Estimates from a network trained on simulations for known or invented materials (not calculations).

We ran ML-DFT (r2SCAN) on a WNi4/InGaAs2(001) Schottky contact and found that its interfacial energy γ is 0.79 J m-2. We ran ML-r²SCAN+rVV10 with HSE06 band edges on α-SnWO4(010) deposited on trigonal AgScSe2(10-10) and found that its ΔEv (film relative to the substrate) is -0.63 eV. When F on Se's site in Ga2PoSe4 (I4/m) (in the growth that favours it most) is calculated with ML-r²SCAN+rVV10 with HSE06 band edges (remark: further charges may be stable), the defect formation energy E^f for a mid-gap Fermi level is 1.48 eV. We ran ML-DFT (r2SCAN) on a (0001)-oriented CaGe3Y3 surface (R3c) and found that its E_surf is 0.98 J m-2. We ran ML-DFT (r2SCAN) on crystalline Ir3Ca on amorphous ZrO2 with 7 O/nm² between them (remark: a learned potential made the glass) and found that its ideal work of separation with unrelaxed surfaces is 3.07 J m-2. When Si0.63Zr0.22B0.15O1.925 glass is calculated with ML-r²SCAN+rVV10 (remark: a learned potential made the glass), the mass per unit volume is 2.80 g cm⁻³. We ran an ML model of the study of a defect (r²SCAN, against HSE06's band edges) on Ta on P's site in AlGeP (P3m1) (remark: further charges may be stable) and found that its ΔEf of the defect at midgap under optimal growth conditions for its formation is 3.93 eV. We ran ML-DFT (r2SCAN) on amorphous SiO2/HfO2 with an oxide layer of 75% Ti and 25% Tb (remark: a learned potential made the glass; this method failed a lab check; the HfO2 is largely crystalline) and found that its ΔVT is -0.130 V. When a (114)-oriented Ge2SbZr5 surface (I4/mcm) is calculated with ML-DFT (r2SCAN), the E_surf is 1.69 J m-2. When a VN(100) contact to SnS monolayer is calculated with ML-r²SCAN+rVV10 with HSE06 band edges (remark: this method failed a lab check), the electron barrier height is 0.60 eV. When a (20-1)-oriented Br48InSb15 surface (Cm) is calculated with ML-r²SCAN+rVV10, the E_surf is 0.15 J m-2. When Zr in the Mo matrix (T = 750 K) is calculated with ML-DFT (r2SCAN), the Gibbs energy of GB segregation is -0.60 eV. We ran ML-r²SCAN+rVV10 on C12H16N2O2S (P-1) and found that its shear modulus G is 5.5 GPa. When the (001) surface of MgAu2F8 (P21/c) (from the bulk band edges) is calculated with ML-r²SCAN+U, the ionization potential is 9.70 eV. When PdY5 (Pmma) is calculated with ML-DFT (r2SCAN), the plasma energy is 1.89 eV. When Mg2N2O7 (C2/m) is calculated with ML-r²SCAN+U, the shear modulus G is 34.2 GPa. We ran ML-DFT (r2SCAN) on (Nd,Sc)Ox-inserted amorphous SiO2/HfO2 (inserted cations: 75% Nd, 25% Sc) (remark: a learned potential made the glass; this method failed a lab check; the HfO2 is largely crystalline) and found that its ΔVT is -0.492 V. When a (100)-oriented Au3GaInRh5 surface (C2/m) is calculated with an ML model of the study of adsorption in HSE06+D4 (starting from r²SCAN's structures), the HSE06+D4 adsorption energy of oxygen is 2.00 eV. When HfSi2 on AlGaN2(10-10) is calculated with ML-DFT (r2SCAN), the interfacial energy γ is 0.70 J m-2. We ran ML-DFT (r2SCAN) on a dilute solid solution of barium in omega-Hf and found that its solution energy relative to the elemental solute is 3.09 eV. We ran ML-HSE06 + spin-orbit coupling on the interface of Sn0.125Ge0.875 with Al0.625Ga0.375As0.6875P0.3125 (substrate: Ge(001)) (remark: this method failed a lab check) and found that its ΔEc (second layer relative to the first layer) is 0.11 eV. When La(001) deposited on B-type pentoxide-structured Ta2O5(110) is calculated with ML-r²SCAN+rVV10 with HSE06 band edges, the electron barrier height is 0.59 eV. When the (310) surface of ScSi2C2N (Cmc21) is calculated with ML-r²SCAN+rVV10, the E_surf is 2.24 J m-2. We ran ML-r²SCAN+rVV10 on AuLaRa6ScTe6 (P-3m1) and found that its bulk elastic modulus is 33.2 GPa.